Estimates, from a fitted model

# ML-estimated highest zone-center phonon frequency [cm⁻¹]; ML-estimated formation energy [eV/atom]; ML-estimated atomic volume [Å³/atom]; ML-estimated rigidity modulus [gigapascals]
La2FeSiO6 841, -3.22, 12.07, 62
KCl0.08Br0.92 136, -2.05, 35.6, 7.8
CsF5Te 566, -2.48, 19.71, 7.9
NaLa0.2B0.8W2O8 1254, -2.38, 12.50, 31.9
Na3BCl4O13 1189, -0.74, 13.89, 12.5
NaTe 191, -0.80, 32.0, 8.6
K2PbCl6 293, -1.51, 28.7, 6.2
K3Na9Li6V2O14 771, -2.03, 12.82, 29.2
CrSnTe3 249, -0.31, 28.8, 16.6
RbNbGe3S9 493, -0.74, 25.3, 13.5
Sc3Al5Te12 358, -0.93, 30.1, 18.0
Pb3HfTi2O9 774, -2.59, 13.28, 45.0
Sc2P3 414, -1.26, 17.51, 64
Ba0.005La2MnNiPb0.095O6 661, -2.79, 11.74, 67
K4Zr3Ir2F24 678, -3.11, 14.90, 15.4
Ca2Fe0.2Ni0.8TeO6 740, -2.28, 11.59, 68